ML-DFT-r2SCAN gives Ga₃₁O₄₅(BO₃) [P1, No. 1] (remark: without LO-TO splitting) a highest Γ-point phonon frequency of 961 cm-1. ML-DFT-r2SCAN predicts that LaCo₂P₂ [I4/mmm, No. 139] (remark: without LO-TO splitting) has a highest Γ-point phonon frequency of 374 cm-1.